At room temperature the ML-estimated workfunction of Bi0.56Sr0.44NiO3 is approximately 4.4 eV.